Estimates, from a fitted model

For each compound: ML-estimated Young modulus [GPa]; ML-estimated formation enthalpy [eV/atom]; ML-estimated thermal expansion coefficient α [10⁻⁶/K]
Ti0.28Ta0.72C, 523 -0.8 7.2
Sr(HO)2, 48 -2.0 14.1
Sc3ZnO, 180 -1.5 11.4
Co2B4W, 440 -0.34 7.8
Ti1.97Sc0.03CN, 480 -1.5 8.7
MnFe3 (I4/mmm, tetragonal), 210 0.01 12.1
Ti0.324La0.216Ta0.22V0.24C, 330 -0.68 8.2
LaNiP, 120 -1.2 12.6